These calculated values have been blurred a little, so none is exact.

Note that the approximate r2SCAN+rVV10 with HSE06 band edges valence band step from the substrate to the film for P3221 SiO2(10-10) on P42/nmc ZrO2(100) is about 0.68 eV.
Evaluating the valence band step from the substrate to the film for R-3 CaSnO3(10-14) on Pna21 BiInO3(100) with approximate r2SCAN+rVV10 with HSE06 band edges gives about -1.27 eV.
Approximate r2SCAN+rVV10 with HSE06 band edges valence band step from the substrate to the film for a CdSnP$_2$ (100) (I$\bar{4}$2d)/Ba$_2$ZnO$_3$ (001) (C2/c) junction: about 2.83 eV.
The table lists the approximate r2SCAN+rVV10 with HSE06 band edges valence band step from the substrate to the film for a Na$_2$Te (110) (Fm$\bar{3}$m)/Zn$_2$PN$_3$ (100) (Cmc2$_1$) junction as 0.65 eV.
Approximate r2SCAN+rVV10 with HSE06 band edges puts the valence band step from the substrate to the film for a CuScO$_2$ (11$\bar{2}$0) (P6$_3$/mmc)/BaSb$_2$O$_6$ (10$\bar{1}$2) (P$\bar{3}$1m) junction at 3.09 eV.
The short answer is that the approximate r2SCAN+rVV10 with HSE06 band edges valence band step from the substrate to the film for P63/mmc WS2(0001) on F-43m GaN(111)A is 1.38 eV.
Turning to a Ba$_2$BiSbO$_6$ (10$\bar{1}$4) (R$\bar{3}$)/LaOF (100) (P4/nmm) junction, the approximate r2SCAN+rVV10 with HSE06 band edges valence band step from the substrate to the film amounts to 0.5 eV.
Approximate r2SCAN+rVV10 with HSE06 band edges valence band step from the substrate to the film for Cmc21 SrBi2Ta2O9(100) on Fd-3m Co3O4(100): -0.53 eV.
For a Rb$_3$AuO (110) (Pm$\bar{3}$m)/InAs (110) (F$\bar{4}$3m) junction, the valence band step from the substrate to the film at the approximate r2SCAN+rVV10 with HSE06 band edges level of theory is 0.90 eV.
Applied to a BaTe$_3$ (001) (P$\bar{4}$2$_1$m)/Bi$_2$OS$_2$ (001) (P4/nmm) junction, approximate r2SCAN+rVV10 with HSE06 band edges gives the valence band step from the substrate to the film as -0.68 eV.
When a KF (100) (Fm$\bar{3}$m)/Sb$_2$Te$_3$ (0001) (R$\bar{3}$m) junction is treated with approximate r2SCAN+rVV10 with HSE06 band edges, the valence band step from the substrate to the film is -2.96 eV.
Approximate r2SCAN+rVV10 with HSE06 band edges | a KYS$_2$ (10$\bar{1}$4) (R$\bar{3}$m)/ZnSnSb$_2$ (110) (I$\bar{4}$2d) junction | valence band step from the substrate to the film | -2.0 eV
In the approximate r2SCAN+rVV10 with HSE06 band edges description of a NaInS$_2$ (10$\bar{1}$4) (R$\bar{3}$m)/CaSnO$_3$ (10$\bar{1}$4) (R$\bar{3}$) junction, the valence band step from the substrate to the film is about 2.07 eV.
